Approximate values: calculated results with some random noise added.

With exchange and correlation described by approximate DFT (r2SCAN), the barrier to migration in the [0 0 1] direction for Mn hopping between interstitial positions in GeO2 (P3_121, No. 152, α-quartz, doubly positive, unpaired electrons: 5) is 0.29 eV.
[approximate hybrid DFT (HSE06)] The E_mig for 3D diffusion for In hopping between interstitial positions in BN (F-43m, No. 216, zinc-blende, triply positive) (remark: In r2SCAN a form with the displaced host atom further from the guest, or the host further rearranged, lies up to 0.3 eV below the lowest compact form) is 4.9 eV.
Checked the approximate DFT (r2SCAN) migration energy along at least the [0 1 1] direction for the Zr–vacancy pair moving on the Ni sublattice in nickel silicide (NiSi2) (Fm-3m, No. 225, fluorite-type) (remark: In r2SCAN the search met a form with two or more host atoms on other elements' sites, 2.4 eV under the path's top; The r2SCAN search in 96 sites also met a path whose top is at only about 3.2 eV) and got about 3.35 eV.
The approximate hybrid DFT (HSE06) number for the E_mig for 3D diffusion of Zn hopping between interstitial positions in strontium titanium oxide (SrTiO3) (I4/mcm, No. 140, tetragonal, doubly positive) is 1.1 eV.
Property: barrier to migration in the [0 1 0] direction; system: Ag hopping between interstitial positions in yttrium fluoride (YF3) (Pnma, No. 62, orthorhombic, net charge 0, unpaired electrons: 1); approximate hybrid DFT (HSE06) value: about 0.56 eV.
Modelling B hopping between interstitial positions in lanthanum oxide (La2O3) (P-3m1, No. 164, hexagonal, singly negative, unpaired electrons: 2) (remark: If the spin changes on the way, to 0 unpaired electrons, the barrier in r2SCAN could be as low as 1.32 eV; If the spin changes on the way, to 0 unpaired electrons, the barrier in HSE06 could be as low as 1.39 eV) with approximate hybrid DFT (HSE06), one finds that the migration barrier in the (0 0 1) plane is about 1.94 eV.
The predicted E_mig for 3D diffusion for Ag migration by the vacancy mechanism in TaC (Fm-3m, rock-salt, on Ta's site, paired with a vacancy of Ta) (remark: The lowest form has the vacancy as far from the guest as the definition allows, so they may repel, and be kept together only by the definition), using approximate DFT (r2SCAN), is about 5.07 eV.
The value we adopt for the approximate DFT (r2SCAN) E_mig for 3D diffusion of Ge hopping between interstitial positions in indium oxide (In2O3) (Ia-3, No. 206, bixbyite, doubly positive) is 1.61 eV.
In the approximate DFT (r2SCAN) description of Mn hopping between interstitial positions in aluminum oxide (Al2O3) (C2/m, No. 12, θ-phase, net charge 0, unpaired electrons: 3), the barrier to migration in the [0 1 0] direction is 0.4 eV.
Applied to Ar hopping between interstitial positions in YOF (R-3m, No. 166, rhombohedral, net charge 0), approximate DFT (r2SCAN) gives the migration barrier in the (0 0 1) plane as about 0.63 eV.
